Estimates for ideal, clean interfaces

| Crystal | Method | Remark | Result |
|---|---|---|---|
| film of LaCd (100) on SrPd5 (10-10) | ML-estimated r2SCAN+rVV10 | - | ideal work of separation (W_sep) 4.25 J/m2 |
| Cmcm V2B3(010) on F-43m TiPtSn(110) | ML-estimated r2SCAN+rVV10 | this method failed a lab check: work of separation | ideal work of separation (W_sep) 3.75 J/m2 |
| Fd-3m Ti2C(111) on Pm-3n W(111) | ML-estimated r2SCAN+rVV10 | - | ideal work of separation (W_sep) 5.2 J/m2 |
| Pmn21 Cu2MgSiS4(010) on Pmn21 Cu3AsS4(010) | ML-estimated r2SCAN+rVV10 | - | ideal work of separation (W_sep) 0.85 J/m2 |
| C2/c GdNbO4(010) on Pbcm TlF(100) | ML-estimated r2SCAN+rVV10 | - | ideal work of separation (W_sep) 0.39 J/m2 |
| film of HfGe2 (021) on InAs (110) | ML-estimated r2SCAN+rVV10 | this method failed a lab check: work of separation | ideal work of separation (W_sep) 0.88 J/m2 |
| film of MnSb (10-10) on RbH (110) | ML-estimated r2SCAN+rVV10 | this method failed a lab check: work of separation | ideal work of separation (W_sep) 0.77 J/m2 |
| Fm-3m YH2(110) on Ibam Ba2ZnSb2(010) | ML-estimated r2SCAN+rVV10 | this method failed a lab check: work of separation | ideal work of separation (W_sep) 0.83 J/m2 |
| film of β-Co (111) on BP (110) | ML-estimated r2SCAN+rVV10 | this method failed a lab check: work of separation | ideal work of separation (W_sep) 3.05 J/m2 |
| film of Li2PdO2 (001) on Ag2SO4 (111) | ML-estimated r2SCAN+rVV10 | - | ideal work of separation (W_sep) 0.86 J/m2 |
| film of Ni2In3 (0001) on rhombohedral MoS2 (0001) | ML-estimated r2SCAN+rVV10 | this method failed a lab check: work of separation | ideal work of separation (W_sep) 0.5 J/m2 |
| film of β-Co (111) on Pd2Si (0001) | ML-estimated r2SCAN+rVV10 | - | ideal work of separation (W_sep) 3.6 J/m2 |
| film of TiAlN2 (110) [rock salt (100)] on Y2C3 (100) | ML-estimated r2SCAN+rVV10 | - | ideal work of separation (W_sep) 1.57 J/m2 |
| Fm-3m YB12(100) on P-421c Pd4S(001) | ML-estimated r2SCAN+rVV10 | - | ideal work of separation (W_sep) 3.94 J/m2 |
| film of Y2C (10-14) on BaPd (010) | ML-estimated r2SCAN+rVV10 | - | ideal work of separation (W_sep) 0.93 J/m2 |
| film of LiO (10-12) on HgI2 (001) | ML-estimated r2SCAN+rVV10 | - | ideal work of separation (W_sep) 0.39 J/m2 |
| P-3m1 CaMg2As2(0001) on R-3m RbNdSe2(0001) | ML-estimated r2SCAN+rVV10 | - | ideal work of separation (W_sep) 0.29 J/m2 |
| film of AgGaSe2 (101) on InN (11-20) | ML-estimated r2SCAN+rVV10 | - | ideal work of separation (W_sep) 1 J/m2 |
| La (001) in contact with YB-terminated YB2 (11−21) (aluminium diboride type) | ML-estimated r2SCAN+rVV10 | this method has passed no lab check, and failed one on pairs that react | separation work 2.33 J/m2 |
| film of ZrTe (10-10) on orthorhombic CaSnO3 (010) | ML-estimated r2SCAN+rVV10 | this method failed a lab check: work of separation | ideal work of separation (W_sep) 0.45 J/m2 |
| film of Pd3B (010) on TaB2 (0001) | ML-estimated r2SCAN+rVV10 | - | ideal work of separation (W_sep) 3.97 J/m2 |
| film of LaPb3 (100) on cubic TaN (100) | ML-estimated r2SCAN+rVV10 | - | ideal work of separation (W_sep) 1.33 J/m2 |
| film of W2C (101) on Co2FeGa (111) | ML-estimated r2SCAN+rVV10 | - | ideal work of separation (W_sep) 5.24 J/m2 |
| Fm-3m Rh(111) on F-43m ZnS(100) | ML-estimated r2SCAN+rVV10 | this method failed a lab check: work of separation | ideal work of separation (W_sep) 2.33 J/m2 |